Surrogate-model predictions for known or invented materials (not calculations).

According to ML-r²SCAN+rVV10 and r²SCAN, SnSbPS6 [P2/m] has an elastic stiffness C12 of 15 GPa.

According to ML-DFT-r2SCAN, monoclinic Pd7Cu3 [C2/m] has an elastic stiffness C12 of 159 GPa.

According to ML-DFT-r2SCAN, Mn3Fe2CuGe3 [P-3m1] has an elastic stiffness C12 of 87 GPa.

According to ML-r²SCAN+rVV10, cubic Pd3Te4 [Fd-3m] has an elastic stiffness C12 of 74 GPa.

At the ML-r²SCAN+rVV10 level, C13H8Cu2Cl3O4 [P-1] shows an elastic stiffness C12 of 12 GPa.

At the ML-DFT-r2SCAN level, Sr6Ni3O11 [Immm] shows an elastic stiffness C12 of 73 GPa.

According to ML-r²SCAN+U, monoclinic KVOF3 [Cc] has an elastic stiffness C12 of 23 GPa.

At the ML-r²SCAN+rVV10 level, tetragonal Sr2ZnSb4 [P-4m2] shows an elastic stiffness C12 of 37 GPa.

At the ML-r²SCAN+U level, monoclinic CoAl4Sc2O10 [P21/c] shows an elastic stiffness C12 of 134 GPa.

According to ML-DFT-r2SCAN, orthorhombic Y2GaSn [Amm2] has an elastic stiffness C12 of 58 GPa.

At the ML-DFT-r2SCAN level, SrTl3V2O10 [P-1] shows an elastic stiffness C12 of 49 GPa.

According to ML-DFT-r2SCAN, AlNbGeC [P-3m1] has an elastic stiffness C12 of 103 GPa.

According to ML-DFT-r2SCAN, tetragonal LuU4O4Se5 [I4/mmm] has an elastic stiffness C12 of 77 GPa.

At the ML-DFT-r2SCAN level, Ca3IrN4 [C2/m] shows an elastic stiffness C12 of 58 GPa.

According to ML-DFT-r2SCAN, trigonal LaTbYbSe4 [P3] has an elastic stiffness C12 of 37 GPa.

At the ML-DFT-r2SCAN level, tetragonal V4Mo3Pt [P4/mmm] shows an elastic stiffness C12 of 161 GPa.

At the ML-DFT-r2SCAN level, ThRh2Ge2 [Fddd] shows an elastic stiffness C12 of 109 GPa.

At the ML-DFT-r2SCAN level, MnHf3P2 [P63/mmc] shows an elastic stiffness C12 of 99 GPa.

According to ML-r²SCAN+rVV10, Zr2As2TeS [Imm2] has an elastic stiffness C12 of 36 GPa.

At the ML-DFT-r2SCAN level, Ca3Mn2RuY3 [Amm2] shows an elastic stiffness C12 of 26 GPa.

At the ML-DFT-r2SCAN level, monoclinic La3Pt3Ga8 [C2/m] shows an elastic stiffness C12 of 69 GPa.

According to ML-DFT-r2SCAN, rhombohedral Zr2ScMg9 [R-3m] has an elastic stiffness C12 of 32 GPa.

According to ML-DFT-r2SCAN, trigonal CoIrSn2 [P-3m1] has an elastic stiffness C12 of 116 GPa.

According to ML-DFT-r2SCAN, orthorhombic Ga2MoO4(SeO3)2 [Pnma] has an elastic stiffness C12 of 34 GPa.